Read every value below as a machine-learned estimate of what the stated method would give, not as a calculation or measurement. Some random noise has been added.

Entry for a single Sc interstitial sitting between the RhSi film and the Ge(110) surface (remark: an idealized interface): ML-estimated r2SCAN segregation energy (minimum dopant energy over interface sites minus its energy within the semiconductor) = -2.5 eV.
With exchange and correlation described by ML-estimated r2SCAN, the minimum segregation energy (interface minus semiconductor interior, at the most favourable site) for an interstitial Al atom at the interface of Ge(001) with an overlayer of GdSi2 (remark: an idealized interface) is -3.1 eV.
The value we adopt for the ML-estimated r2SCAN best-site segregation energy (interface minus semiconductor interior) of Pt7Cu on Si(110) with Bi on a host lattice site at the interface (remark: an idealized interface) is -1.1 eV.
The value we adopt for the ML-estimated r2SCAN segregation energy of an interface between Ti3Rh5 and Si(111) containing one Mn atom in an interstitial position (remark: an idealized interface) is -1.8 eV.
The predicted segregation energy for the TiAl/Si(111) heterointerface hosting the O interstitial (remark: an idealized interface), using ML-estimated r2SCAN, is about -0.6 eV.
With ML-estimated r2SCAN, the segregation energy for a single N interstitial located at the SiGe(110)/Co (hcp) boundary (remark: an idealized interface) is about -0.96 eV.
In ML-estimated r2SCAN, the bulk-to-interface segregation energy associated with the C_Si substitutional defect at the interface that Si(110) forms with Ti3Ir (remark: an idealized interface) is 0.0 eV.
Note on the Sr (fcc)/Si(001) heterointerface hosting a substitutional Al atom (remark: an idealized interface): dopant segregation energy (best interface site relative to the semiconductor interior, negative if the interface is preferred) with ML-estimated r2SCAN is about -1.1 eV.
Next is the Ru interstitial at the Si(110) face beneath a layer of GdSi (FeB type) (remark: an idealized interface), where ML-estimated r2SCAN puts the energy of segregation (dopant at the optimal interface site minus dopant in the semiconductor) at about -3.17 eV.
Applied to the Al-on-Ge substitution at the plane of contact between amorphous TiZrO4 and Ge(001) (remark: an idealized interface; a learned potential made the glass), ML-estimated r2SCAN gives the segregation energy as -1.56 eV.
